# Output of a DFT surrogate

Y2VMg16 in R3m / ML-r²SCAN / degree of spin polarization of the current -7 %
tetragonal Ir2PdAg in #123 / ML-r²SCAN / degree of spin polarization of the current 5 %
tetragonal CeSr8 in #139 / ML-r²SCAN / degree of spin polarization of the current 0 %
orthorhombic AlNi4Pd in #65 / ML-r²SCAN / degree of spin polarization of the current 39 %